Surrogate-model predictions for real and hypothetical materials:

crystal & space group & method & remark & result \\
\hline
1L-WSe$_{2}$/amorphous TbYO$_{3}$ interface & - & ML-r2SCAN with hybrid band edges & a learned potential made the glass; this method failed a lab check; 4f levels left out & CBO (barrier for electrons) 2.65 eV \\
tetragonal Zr$_{8}$RuAu$_{3}$ & P4/mmm, tetragonal & ML-DFT-r2SCAN & - & modulus of rigidity 51 GPa \\